Estimated by a model fitted to DFT

formula  case  method  energy barrier for diffusion (excluding formation) [eV]
4H-SiC  P_int in charge state +5  ML-predicted HSE06  2.64